Output of a DFT surrogate for known or invented materials.

Task: estimate the ML-DFT-HSE06 result for Sr$_{3}$B$_{2}$N$_{4}$ (space group P1).
Answer: estimated E$_{g}$ 3.22 eV

Q: What does ML-DFT-HSE06 give for SrLuAuSe2S (space group Cmcm)?
A: The estimated E$_{g}$ is 2.06 eV.

Q: What does ML-DFT-HSE06 give for BaSe$_{3}$ (space group P4$_{2}$/ncm)?
A: The estimated E$_{g}$ is 1.79 eV.

Task: estimate the ML-DFT-HSE06 result for BaSrCu$_{2}$Ge$_{2}$ (space group P3m1).
Answer: estimated E$_{g}$ 0.00 eV

Task: estimate the ML-DFT-HSE06 result for Ba$_{2}$PdTeO$_{6}$ (space group C2/m).
Answer: estimated E$_{g}$ 3.22 eV

Q: What does ML-DFT-HSE06 give for Na2ThCdO4 (space group P2/m)?
A: The estimated E$_{g}$ is 3.70 eV.

Task: estimate the ML model of an optimally tuned hybrid with spin-orbit coupling result for Na$_{2}$BiBS$_{4}$ (space group I$\bar{4}$).
Answer: estimated E$_{g}$ 2.55 eV

Q: What does ML-DFT-HSE06 give for BaPdHf7O16 (space group P1)?
A: The estimated E$_{g}$ is 3.11 eV.

Task: estimate the ML-DFT-HSE06 result for Sc$_{2}$(CN$_{2}$)S (space group P$\bar{4}$m2).
Answer: estimated E$_{g}$ 2.08 eV

Q: What does ML-DFT-HSE06 give for Ca$_{5}$Si$_{2}$As$_{2}$ (space group Cmce)?
A: The estimated E$_{g}$ is 0.35 eV.

Q: What does ML-DFT-HSE06 give for Na2Cr2O7 (space group P21/c)?
A: The estimated E$_{g}$ is 4.06 eV.

Q: What does ML-DFT-HSE06 give for Pt$_{3}$SbSe$_{3}$ (space group P2$_{1}$3)?
A: The estimated E$_{g}$ is 0.00 eV.

Task: estimate the ML-DFT-HSE06 result for CsRb5Cd5Br2Cl14 (space group I4mm).
Answer: estimated E$_{g}$ 3.36 eV

Task: estimate the ML-DFT-HSE06 result for CaCuNiP (space group P6$_{3}$mc).
Answer: estimated E$_{g}$ 0.00 eV

Q: What does ML-DFT-HSE06 give for Ca2LaY5Te8 (space group C2/m)?
A: The estimated E$_{g}$ is 0.00 eV.

Q: What does ML-DFT-HSE06 give for NaPrBiSb$_{3}$O$_{11}$ (space group P23) (remark: 4f levels left out)?
A: The estimated E$_{g}$ is 3.12 eV.

Q: What does ML-G0W0 with spin-orbit coupling give for ordered Ba$_{3}$Sb$_{1.5}$As$_{0.5}$ (space group P2$_{1}$/c)?
A: The estimated E$_{g}$ is 1.43 eV.

Task: estimate the ML-GW (G₀W₀@HSE06) result for AgSbAs$_{2}$ (space group R3m).
Answer: estimated E$_{g}$ 0.13 eV

Task: estimate the ML-DD-RSH-CAM with spin-orbit coupling result for LaYO$_{3}$ (space group Pnma).
Answer: estimated E$_{g}$ 7.68 eV

Q: What does ML-DFT-HSE06 give for Ra3Y4O9 (space group R3)?
A: The estimated E$_{g}$ is 4.75 eV.

Task: estimate the ML-DFT-HSE06 result for Ag2In2Te3Se (space group C2).
Answer: estimated E$_{g}$ 0.96 eV

Task: estimate the ML-DFT-HSE06 result for VRhGe (space group P4/nmm).
Answer: estimated E$_{g}$ 0.00 eV

Task: estimate the ML-DFT-HSE06 result for CdSn$_{2}$As$_{2}$ (space group Pc).
Answer: estimated E$_{g}$ 0.00 eV

Task: estimate the ML-DFT-HSE06 result for Sc3Ga2IrO9 (space group P1).
Answer: estimated E$_{g}$ 3.72 eV

Task: estimate the ML-HSEsol result for MgAuGaTe$_{3}$ (space group R3m).
Answer: estimated E$_{g}$ 0.04 eV

Q: What does ML-DFT-HSE06 give for Tm$_{3}$Zn$_{2}$Bi$_{6}$W$_{2}$Cl$_{3}$O$_{20}$ (space group P2$_{1}$/c) (remark: 4f levels left out)?
A: The estimated E$_{g}$ is 3.37 eV.

Q: What does ML-DFT-HSE06 give for CaZr2Te2Se3 (space group P63/mmc)?
A: The estimated E$_{g}$ is 0.26 eV.

Task: estimate the ML-DFT-HSE06 result for GeNbO$_{6}$ (space group C2).
Answer: estimated E$_{g}$ 3.57 eV

Task: estimate the ML-DFT-HSE06 result for Sr$_{24}$Nb$_{15}$O$_{60}$(SeO$_{4}$) (space group R3m).
Answer: estimated E$_{g}$ 2.31 eV

Q: What does ML-DFT-HSE06 give for CaZn$_{3}$Pt$_{4}$O$_{12}$ (space group Im$\bar{3}$)?
A: The estimated E$_{g}$ is 2.40 eV.

Q: What does ML-DFT-HSE06 give for KHo(CO$_{3}$)$_{2}$ (space group C2/c) (remark: 4f levels left out)?
A: The estimated E$_{g}$ is 6.41 eV.

Q: What does ML-DFT-HSE06 give for C$_{4}$H$_{18}$CaCl$_{2}$O$_{8}$ (space group P$\bar{1}$)?
A: The estimated E$_{g}$ is 6.74 eV.